Surrogate-model predictions

ZrO2 (P42/nmc), Mn migration by the interstitial mechanism, tetragonal, charge +4 | ML-HSE06 | migration barrier 2.33 eV
hafnium(IV) oxide (P21/c, No. 14), vacancy-mediated I diffusion on the O sublattice, monoclinic, +1 charge state | ML-predicted r2SCAN | migration barrier 3.11 eV
carborundum (P63mc, No. 186), vacancy-mediated H diffusion on the C sublattice, 4H, -1 charge state | surrogate r2SCAN | migration barrier 3.18 eV
ordered Hf0.5Zr0.5O2 (Pc, No. 7), pair made of Ga on the Zr site and the Na interstitial, ordered arrangement of the alloy atoms | surrogate HSE06 | association energy for Fermi level at the host's own trapped hole's level (energy released on pairing) 0.24 eV
gallium monoarsenide, pair made of C on the As site and Y on the Ga site | ML-predicted HSE06 | association energy for C_As⁻¹ + Y_Ga⁰ ⇌ (C_As-Y_Ga)⁻¹ (energy released on pairing) 0.31 eV
monoclinic gallium sesquioxide, pair made of C on the O site and the F interstitial | ML-predicted HSE06 | association energy for neutral defects (energy released on pairing) 2.06 eV